Estimates from a network trained on simulations for materials that may not exist (not simulated directly):

1. AlAg/ZrO2: ML-DFT-r2SCAN (remark: a learned potential made the glass; this method failed a lab check) effective work function 3.69 eV
2. crystalline Zr3MoC4/HfO2, interfacial oxygen 7 nm⁻²: ML-DFT-r2SCAN (remark: a learned potential made the glass; this method failed a lab check) effective work function 3.89 eV
3. crystalline Hf3TaC4/HfO2: ML-DFT-r2SCAN (remark: a learned potential made the glass; this method failed a lab check) effective work function 4.08 eV
4. crystalline ScAlC2 on amorphous HfSiO4: ML-DFT-r2SCAN (remark: a learned potential made the glass; this method failed a lab check) effective work function 3.79 eV
5. crystalline Ti3WN4/HfO2, interfacial oxygen 2 nm⁻²: ML-DFT-r2SCAN (remark: a learned potential made the glass; this method failed a lab check) effective work function 4.25 eV
6. largely disordered Al3Cd on amorphous HfO2 with 4.5 O/nm² between them: ML-DFT-r2SCAN (remark: a learned potential made the glass; this method failed a lab check) effective work function 3.50 eV
7. Al3Pt on amorphous HfO2: ML-DFT-r2SCAN (remark: a learned potential made the glass; this method failed a lab check) effective work function 3.46 eV
8. Mo3Os on amorphous Al2O3: ML-DFT-r2SCAN (remark: a learned potential made the glass; this method failed a lab check) effective work function 4.06 eV
9. crystalline Hf3MoN4 on amorphous HfSiO4 with 2 O/nm² between them: ML-DFT-r2SCAN (remark: a learned potential made the glass; this method failed a lab check) effective work function 4.17 eV
10. crystalline Hf3Ru/HfSiO4: ML-DFT-r2SCAN (remark: a learned potential made the glass; this method failed a lab check) effective work function 3.96 eV
11. crystalline Cr3Nb/Al2O3: ML-DFT-r2SCAN (remark: a learned potential made the glass; this method failed a lab check) effective work function 4.00 eV
12. crystalline NiHf/Al2O3, interfacial oxygen 7 nm⁻²: ML-DFT-r2SCAN (remark: a learned potential made the glass; this method failed a lab check) effective work function 3.80 eV
13. ZrSi/HfSiO4: ML-DFT-r2SCAN (remark: a learned potential made the glass; this method failed a lab check) effective work function 3.93 eV
14. AlCu/SiO2: ML-DFT-r2SCAN (remark: a learned potential made the glass; this method failed a lab check) effective work function 4.11 eV
15. TaZn/HfO2: ML-DFT-r2SCAN (remark: a learned potential made the glass; this method failed a lab check) effective work function 3.80 eV
16. AgV on amorphous HfO2: ML-DFT-r2SCAN (remark: a learned potential made the glass; this method failed a lab check) effective work function 3.84 eV